formula	theory	remark	result
crystalline OsTa gate on a-HfSiO4, with 4.5 O/nm² at the interface	ML-DFT-r2SCAN	a learned potential made the glass	unrelaxed work of separation 1.82 J m⁻²
a-Al-Si-Sc-O (cation ratio Al:Si:Sc = 47:46:7)	ML-DFT-r2SCAN	a learned potential made the glass	formation energy -3.05 eV per atom
Cs2PtCl6 (110) [Fm-3m]/BaSnO3 (110) [Pm-3m] heterostructure, coincidence cell 4	ML-r2SCAN+rVV10 with HSE06 band edges	-	valence-band offset (Cs2PtCl6 minus BaSnO3) -0.46 eV
amorphous SiO2/HfO2 gate stack with 75% Na–25% Ac oxide dipole layer	ML-DFT-r2SCAN	a learned potential made the glass; this method failed a lab check; the HfO2 is largely crystalline	threshold voltage shift -1.414 V